Calculated results with some random noise added

approximate HSE06 gives the indium–titanium complex (In_Hf–Ti_Hf) in monoclinic HfO2 (P2_1/c, No. 14) a pair binding energy for In_Hf⁻¹ + Ti_Hf⁰ -> (In_Hf–Ti_Hf)⁻¹ (energy cost of separating the pair) of 0.07 eV.
approximate HSE06 predicts that interstitial H next to interstitial O in monoclinic ZrO2 (P21/c) has a pair binding energy for neutral pair from neutral constituents (energy cost of separating the pair) of 2.36 eV.
approximate HSE06 gives the tantalum–yttrium complex (Ta_Hf–Y_Zr) in ordered Hf0.5Zr0.5O2 (Pc, No. 7) (an ordered alloy) (remark: some electrons of Ta_Hf–Y_Zr(-4) may be the host's own; some electrons of Ta_Hf(-3) may be the host's own) a pair binding energy for Ta_Hf⁻³ + Y_Zr⁻¹ -> (Ta_Hf–Y_Zr)⁻⁴ (energy cost of separating the pair) of -0.5 eV.
approximate HSE06 gives the scandium–vacancy complex (Sc_Si–V_Si) in 4H-SiC (remark: Sc_Si–v_Si(0) can rearrange into a lower defect; the host may rearrange around Sc_Si–v_Si(0); Sc_Si–v_Si can rearrange into a lower defect; v_Si can rearrange into a lower defect) a pair binding energy for Sc_Si⁰ + V_Si⁰ -> (Sc_Si–V_Si)⁰ (energy cost of separating the pair) of 1.04 eV.